ML estimates for real and hypothetical materials:

We ran ML-r2SCAN+rVV10 on the SrZnF$_{4}$(001)/Sc$_{2}$S$_{3}$(001) interface (remark: this method failed a lab check) and found that its work of separation W$_{sep}$ is 1.09 J/m².
When the LaMg$_{3}$(110)/Y$_{2}$MoO$_{6}$(010) interface is calculated with ML-r2SCAN+rVV10 (remark: this method failed a lab check), the work of separation W$_{sep}$ is 1.92 J/m².
When the ScAl$_{3}$N$_{4}$(010) [wurtzite (11-20)]/Ti$_{3}$Al(0001) interface is calculated with ML-r2SCAN+rVV10 (remark: this method failed a lab check), the work of separation W$_{sep}$ is 3.12 J/m².
We ran ML-r2SCAN+rVV10 on the Pt$_{2}$Ge$_{3}$(100)/BaBiO$_{3}$(010) interface (remark: this method failed a lab check) and found that its work of separation W$_{sep}$ is 2.02 J/m².
We ran ML-r2SCAN+rVV10 on P63/mcm Hf5Si3(0001) on P63/mmc Hf(0001) (remark: this method failed a lab check) and found that its work of separation W$_{sep}$ is 3.89 J/m².
We ran ML-r2SCAN+rVV10 on the Nb$_{5}$Te$_{4}$(110)/InP(110) interface (remark: this method failed a lab check) and found that its work of separation W$_{sep}$ is 0.55 J/m².
We ran ML-r2SCAN+rVV10 on the Ag$_{2}$ZnSnS$_{4}$(001)/SrBi$_{2}$Ta$_{2}$O$_{9}$(100) interface (remark: this method failed a lab check) and found that its work of separation W$_{sep}$ is 0.55 J/m².
When the MgCN$_{2}$(11$\bar{2}$0)/Cu$_{2}$ZnSiTe$_{4}$(103) interface is calculated with ML-r2SCAN+rVV10 (remark: this method failed a lab check), the work of separation W$_{sep}$ is 0.56 J/m².
When the HfSi$_{2}$(010)/Zr$_{3}$AlN(001) interface is calculated with ML-r2SCAN+rVV10 (remark: this method failed a lab check), the work of separation W$_{sep}$ is 3.76 J/m².
We ran ML-r2SCAN+rVV10 on the BiOF(001)/YPt$_{2}$(111) interface (remark: this method failed a lab check) and found that its work of separation W$_{sep}$ is 2.10 J/m².
When the ZnGa$_{2}$Se$_{4}$(100)/orthorhombic BaTiO$_{3}$(100) interface is calculated with ML-r2SCAN+rVV10 (remark: this method failed a lab check), the work of separation W$_{sep}$ is 0.29 J/m².
We ran ML-r2SCAN+rVV10 on Fm-3m NaBr(100) on Fd-3m Si(110) (remark: this method failed a lab check) and found that its work of separation W$_{sep}$ is 0.24 J/m².
When the ScS(100)/ScNbO$_{4}$(010) interface is calculated with ML-r2SCAN+rVV10 (remark: this method failed a lab check), the work of separation W$_{sep}$ is 1.20 J/m².
When the Cu$_{2}$O(110)/TiAl(101) interface is calculated with ML-r2SCAN+rVV10 (remark: this method failed a lab check), the work of separation W$_{sep}$ is 3.57 J/m².
When the Ta(100)/NiSi$_{3}$P$_{4}$(100) interface is calculated with ML-r2SCAN+rVV10 (remark: this method failed a lab check), the work of separation W$_{sep}$ is 4.17 J/m².
When the AgScO$_{2}$(0001)/RuAs$_{2}$(001) interface, coincidence cell 2 is calculated with ML-r2SCAN+rVV10 (remark: this method failed a lab check), the work of separation W$_{sep}$ is 1.73 J/m².